Estimated by a model fitted to DFT

Compound & Case & Functional & Result \\
\hline
hafnon, HfSiO4 & Y on the Si sublattice with Se substituting for O as its nearest neighbour & ML-predicted HSE06 & complex binding energy for total charge -2 0.24 eV \\
3C-SiC & V_C vacancy next to a Cr interstitial & estimated HSE06 & binding energy of the pair in charge state +2 2.18 eV \\
cubic diamond (C) & complex of substitutional H on the C site and the C interstitial at nearest-neighbour separation & ML-estimated HSE06 & defect-pair binding energy for H_C(-1) + C_i(-1) → H_C–C_i(-2) 4.5 eV \\
zinc-blende InP & Cl on P's site next to a vacancy of In & estimated HSE06 & reaction energy gain for Cl_P(+2) + v_In(-1) → Cl_P–v_In(+1) 1.89 eV \\